1. C20H14Te2 (C2/c): ML-r²SCAN+SOC spin-splitting parameter α of the valence band 0.0000 eV Å
2. FrZn2HP2O8 (P-1): ML-r²SCAN+SOC spin-splitting parameter α of the valence band 0.0000 eV Å
3. Ta2Ra4O9 (P6_3/m): ML-r²SCAN+SOC spin-splitting parameter α of the valence band 0.0000 eV Å
4. RuAsP (P2/m): ML-r²SCAN+SOC spin-splitting parameter α of the valence band 0.0000 eV Å